rhombohedral La₆Ir₅Zr (space group R32) / ML-r2SCAN meta-GGA / cohesive energy 6.18 eV atom⁻¹